Predictions of a model fitted to DFT for real and hypothetical materials (not first-principles results)

ML-r²SCAN predicts that the (010) surface of BaWS4 (space group Pbcm) (from the bulk band edges) has an ionization potential (IP) of 6.07 eV.

ML-r²SCAN gives Hf2ZrMo3Ir3Al3 (11-20) (space group P3m1, No. 156) a surface formation energy of 2.48 J/m2.

ML-r²SCAN gives Mg2HfIr2Ag (space group P4/mmm, No. 123) a bulk resistivity at room temperature of 8.8 μΩ-cm.

ML-r²SCAN predicts that SrBiMgNbO6 (space group Pc, No. 7) has a predicted bandgap of 3.45 eV.

ML-r²SCAN gives a crystalline MoPd/ZrO2 stack, with 7 O/nm² at the interface (remark: a learned potential made the glass) an unrelaxed interfacial separation energy per unit area of 2.40 J/m2.

ML-r²SCAN with HSE06 band edges predicts that interstitial Au in K2AuP (space group Cmcm) (in the growth that favours it most) (remark: further charges may be stable) has a formation energy ΔEf with the Fermi level at the center of the bandgap of 1.38 eV.

ML-r²SCAN gives Ag5InSn2 (space group Pmm2, No. 25) a bulk modulus of 78 GPa.

ML-r²SCAN+rVV10 predicts that two-layer LiTaCl6 (remark: this method failed a lab check) has an interfacial work of separation of 0.212 J/m2.

ML-r²SCAN+rVV10 with HSE06 band edges predicts that P21/m MoTe2(001) on P-31m PbSb2O6(11-20) (remark: this method failed a lab check) has an electron injection barrier of 0.97 eV.

ML-r²SCAN+rVV10 predicts that two-layer ZrBr2 (remark: this method failed a lab check) has an interfacial work of separation of 0.250 J/m2.

ML-r²SCAN predicts that LaIr2Te (space group Cmcm, No. 63) has a G-modulus of 39.8 GPa.

ML-r²SCAN+rVV10 with HSE06 band edges gives the Re (10-10)–monolayer arsenene interface (remark: this method failed a lab check) an electron injection barrier of 1.01 eV.

ML-r²SCAN gives Zr6Zn2Cu3Au (space group P-3, No. 147) a G-modulus of 34.5 GPa.

ML-r²SCAN+rVV10 with HSE06 band edges gives rhombohedral CdCl2 (0001) deposited on tetragonal AlGaAs2 (100) [zincblende (110)] a valence band offset ΔEv (positive if lower in AlGaAs2) of -3.53 eV.

ML-r²SCAN predicts that Ba2CaAl2P4 (space group C2/m) has an ion-clamped dielectric constant of 8.2.

ML-r²SCAN+rVV10 predicts that AgNpBr6 (space group C2, No. 5) has a hole mass of 3.01 mₑ.

ML-HSE predicts that Ca4AcO(BO3)3 (space group Cm, No. 8) has a predicted bandgap of 5.92 eV.

ML-r²SCAN predicts that Y3HfAg16Pt15Au5 (space group R3m, No. 160) has a formation energy from the elements of -0.36 eV atom⁻¹.

ML-r²SCAN predicts that a-SiO2/(Te,Ca)Ox/a-HfO2 (Te:Ca = 75:25 in the interlayer) (remark: a learned potential made the glass; this method failed a lab check; the HfO2 is largely crystalline) has a gate threshold voltage shift of -0.814 V.

ML-r²SCAN with HSE06 band edges gives ZnSe (110) with a HfRh3 overlayer (remark: this method failed a lab check) an electron injection barrier of 0.78 eV.

ML-DD-RSH-CAM predicts that Li_Cd in Cd2SnSiAs4 (space group I-4, No. 82) (remark: further charges may be stable) has a (0/-) level relative to the valence band maximum of 0.00 eV.

ML-r²SCAN predicts that Cs2Ti(AlO3)2 (space group R-3m, No. 166) has a hole mass of 2.21 mₑ.

ML-HSE gives NiMnF4 (space group I41md) a predicted bandgap of 4.70 eV.

ML-r²SCAN+D4 gives TeSe2 (40-1) (space group C2, No. 5) a surface formation energy of 0.21 J/m2.